Estimates, from a fitted model

For each compound: ML-estimated melting point [K]; ML-estimated atomic volume [Å³]; ML-estimated total thermal conductivity [W/(cm K)]; ML-estimated formation energy [eV/atom]; ML-estimated Young's modulus [GPa]
Ca2O5W (C2/m, monoclinic) is 1900, 13.17, 0.0245, -2.94, 140
O3PPb is 1200, 14.62, 0.0148, -2.03, 64
BiCl6Fe (P-1, triclinic) is 590, 26.4, 0.0091, -1.02, 23
Au2FeS4Sn is 1000, 22.0, 0.0136, -0.35, 51
K3LaCl6 is 940, 32.2, 0.0104, -2.43, 21
FO is 110, 14.72, 0.0227, -0.08, 11
MgP2 is 1300, 22.4, 0.072, -0.53, 68
Br6Rb3Sm is 1000, 40.3, 0.0062, -2.11, 16